Surrogate-model predictions

rhombohedral NiCl₂(0001) covered by β-PbF₂(111); ML-predicted r²SCAN+rVV10; interface separation energy: 0.26 J m⁻²
I4/mmm In(001) on Fm-3m Ar(100); ML-predicted r²SCAN+rVV10 (remark: this method failed a lab check: work of separation); interface separation energy: 0.13 J m⁻²
orthorhombic Sb₂Se₃(100) covered by hexagonal PbI₂(0001) [4H polytype]; ML-predicted r²SCAN+rVV10; interface separation energy: 0.17 J m⁻²
orthorhombic BeSiN₂(100) covered by tetragonal ZnF₂(101); ML-predicted r²SCAN+rVV10; interface separation energy: 2.76 J m⁻²